Approximate values: calculated results with some random noise added.

Approximate DFT-r2SCAN | Pb_Ge or Pb_Si at the interface between Si and the Si₀.₇₅Ge₀.₂₅(001) substrate (incorporated dose: 1.66x10^14 at/cm2) (remark: the alloy is an ordered stand-in) | energy for Ge-site substitution in the second Si₀.₇₅Ge₀.₂₅ atomic layer with respect to the main interfacial site | about 0.02 eV
We consider Be in place of Ge or Si at the interface of Si on Si0.75Ge0.25(001) (1.66×10¹⁴ per cm²) (remark: the alloy is an ordered stand-in), for which the approximate DFT-r2SCAN relative energy (substituting for Si in atomic layer 3 of Si₀.₇₅Ge₀.₂₅, vs. main interface site) is 0.01 eV.
If you need the energy for Si-site substitution in the Si₀.₇₅Ge₀.₂₅ interior with respect to the main interfacial site for Ga in place of Ge or Si at the interface of Si0.75Ge0.25 on Si(110) (1.19×10¹⁴ per cm²) (remark: the alloy is an ordered stand-in), approximate DFT-HSE06 gives 0.0 eV.
The relative energy when substituting for Si in the 5th Si atomic layer (main interface site = 0) obtained with approximate DFT-r2SCAN for Sn incorporated on Ge or Si sites at the boundary between the Si₀.₇₅Ge₀.₂₅ layer and the underlying Si(110) (incorporated dose: 1.19x10^14 at/cm2) (remark: the alloy is an ordered stand-in) is 0.0 eV.
Entry for Al in place of Ge or Si at the interface of Ge on Si0.25Ge0.75(001) (1.59×10¹⁴ per cm²) (remark: the alloy is an ordered stand-in): approximate DFT-r2SCAN relative energy (Si-site substitution in the 6th Si₀.₂₅Ge₀.₇₅ atomic layer vs. main interfacial site) = 0.12 eV.
For reference, the approximate DFT-r2SCAN energy for Ge-site substitution in the second Si₀.₇₅Ge₀.₂₅ atomic layer with respect to the main interfacial site for Mg incorporated on Ge or Si sites at the boundary between the Si₀.₇₅Ge₀.₂₅ layer and the underlying Si(110) (incorporated dose: 1.19x10^14 at/cm2) (remark: another sort of site lies lower; the alloy is an ordered stand-in) is about 0.06 eV.
